Neural-network predictions for possibly hypothetical materials

Formula  Space group  Case  Method  Result
MoSn3Ga2O9  P2_1  -  ML-r²SCAN  ε_ion 16.8
InCr2YRb4Se9  Pm  at T = 300 K  ML-r²SCAN+rVV10  median phonon MFP for thermal transport 10.7 nm